Surrogate-model predictions

2H-AlN, B on Al's site next to interstitial Co by ML-HSE06 -> binding energy evaluated at the valence band's top 0.66 eV
4H-SiC, O on C's site next to Se on Si's site by ML-HSE06 -> neutral binding energy 2.44 eV
zinc-blende InP, nearest-neighbor pair of an extra, interstitial nickel atom and a Cu_In substitution by surrogate HSE06 -> binding energy, neutral complex from neutral partners 1.81 eV
Hf0.5Zr0.5O2 in hafnia's polar orthorhombic form, with Hf and Zr in alternate (001) planes, La_Hf-Na_Zr pair by ML-HSE06 -> complex binding energy, La_Hf(-1) + Na_Zr(-1) → La_Hf–Na_Zr(-2) 0.32 eV
CuAu-type InGaAs2, Sr on the In sublattice with substitutional P on the Ga site as its nearest neighbour, an ordered alloy by ML-HSE06 -> binding energy (positive if they attract) (P_Ga(+2) + Sr_In(-1) → P_Ga–Sr_In(+1)) 0.71 eV
hexagonal La2O3, Te on O's site next to interstitial F by ML-predicted HSE06 -> binding energy when E_F lies at mid-gap 0.59 eV
HfSiO4 (space group I41/amd), Al on Si's site next to Zr on Si's site by ML-predicted HSE06 -> binding energy of the +1 complex 0.3 eV
bixbyite In2O3 (space group Ia-3), nearest-neighbor pair of Mo replacing an In atom and Fe at an In site by ML-HSE06 -> binding energy of the pair in charge state +1 0.68 eV